Estimates, from a fitted model

# ML-estimated dielectric constant; ML-estimated high-frequency dielectric constant; ML-estimated Debye temperature [K]
Hg3Gd9S7N3O9 18.4 6.1 260
PbZr0.17Sn0.83S3 41.9 9.2 220
Bi0.4Y0.6VO4 22.2 4.72 380
BaHfGe3O9 9.3 3.01 390
SO6Cl2 4.71 2.88 190
Pb0.9Mg0.1PtO3 20.4 7.1 260
CaZrGe3S9 12.0 5.7 270
Mo3TiMgO12 10.7 3.88 390
Rb2NaAsO4 7.5 2.53 280
HSrVO4 9.7 3.44 380
Ba2YbNb0.55Ta0.45Ce0.018O6.036 32.5 4.20 390
CSe0.1S1.9 3.54 3.53 140
Ga1.99Hf0.01O3 11.2 3.59 560
Si0.89Ge0.11 11.9 12.0 550
Mo3NiS10 9.3 8.6 250
C12H24I0.4P0.6NaO6 3.89 2.53 300
Sc2CoS4 13.9 6.8 370
Ba2HoNbCe0.0162Dy0.0018O6.04 (Fm-3m, no. 225) 40.4 4.46 440
In3Ta3Sc2O15 24.1 4.43 460
InCl4 5.6 3.06 160
InSCl3O2 6.2 3.10 170
Li0.08Na0.92I 7.7 3.10 170
Ba2Y0.9Ho0.1NbCe0.016O6.032 42.8 4.44 450
Y0.93Ca0.07CrO3 (Pnma, no. 62) 18.4 4.71 610
Cd2Si 22.8 17.5 270
Sr2Si2NiO7 8.4 2.80 490
AlNbO6Ti 25.6 4.90 710
Pb0.62Sn0.38Te (Fm-3m, no. 225) 453 38.6 180
La2SiO4S 15.5 4.29 380
MnV2Ba3O9 17.0 4.20 370
CoCu3O4 11.4 7.1 350